Machine-learned estimates follow: all values approximate what the named method would give, and none is a calculation or measurement. Some random noise has been added.

System: a single O interstitial at the Ge(110) face beneath a layer of TaAl3 (remark: an idealized interface); functional: ML-estimated r2SCAN; segregation energy (energy change on moving the dopant from inside the semiconductor to its most stable interface site): -4.1 eV.
For Ge at a site normally held by Si located at the Si(111)/Hf5Ge3 boundary (remark: an idealized interface), the ML-estimated r2SCAN interface segregation energy (lowest-energy interface site minus semiconductor bulk site) is about -0.3 eV.
The segregation energy per dopant atom obtained with ML-estimated r2SCAN for an interstitial Al atom at the interface of ZrSi2 on SiGe(001) (remark: an idealized interface) is -2.23 eV.
We report the ML-estimated r2SCAN relaxed separation work for a film of Al(111) on Nb-ended aluminium diboride-type NbB2(0001) with Cl at a coverage of 0.67 ML at the interface (remark: not checked against measurements) as 0.1 J/m².
Applied to AgMg(110) deposited over C at 1 monolayer coverage on α-MoB-type MoB(112) (remark: this method has passed no lab check, and failed one on pairs that react), ML-estimated r2SCAN+rVV10 gives the relaxed work of separation (cost per unit area of detaching the film, with the impurity on the more favourable face) as 1.90 J/m2.
For the first-neighbour pair formed by a single Al interstitial and an interstitial B atom in La2O3 (P-3m1), the ML-estimated HSE06 association energy (energy released on pairing, with all species neutral) is 1.8 eV.
The entry for Co(0001) on fluorite-type CaF2(111) with 7.9e14 atoms/cm² of F where the two meet (remark: this method failed a lab check: a work of adhesion's change between two substrates) records the ML-estimated r2SCAN+rVV10 relaxed work of separation (cost per unit area of detaching the film, with the impurity on the more favourable face) as about 0.46 J/m2.
Using ML-estimated r2SCAN, we find that the segregation energy (dopant energy at the best interface site minus that inside the semiconductor) for OsB2 on Ge(001) with a single Pt interstitial at the interface (remark: an idealized interface) is -2.1 eV.
Based on ML-estimated HSE06, the binding energy (energy released when two neutral defects form a neutral pair) for the 1NN complex of a single Pd interstitial with O at a site normally held by S in bulk 2H-MoS2 is estimated at about 0.7 eV.
Evaluating the neutral binding energy (referenced to the two isolated neutral defects, positive if pairing is favoured) for Hf at a site normally held by Al adjacent to an interstitial Zn atom in α-Al2O3 with ML-estimated HSE06 gives -0.22 eV.
In ML-estimated r2SCAN, the film-substrate work of separation (including relaxation, with the impurity remaining on the surface where it is more stable) associated with In(101)/V-ended aluminium diboride-type VB2(0001) with 5.8 H atoms per square nanometre between film and substrate (remark: not checked against measurements) is about 2.15 J/m².
The incremental interstitial binding energy that ML-estimated HSE06 assigns to the Fe_i defect held at the vacancy-centred Sb4V cluster in Si (Fd-3m) (remark: all defects neutral) is 1.0 eV.
ML-estimated HSE06 trap binding energy (last interstitial only, all species neutral, positive if trapped) for germanium containing the F_i defect attached to a vacancy decorated with three Ga on adjacent substitutional sites: 2.92 eV.
Evaluating the association energy (energy released on pairing, with all species neutral) for the Fe_i defect with the P_O substitutional defect as its nearest neighbour in CeO2 (Fm-3m) with ML-estimated HSE06 gives 2.87 eV.
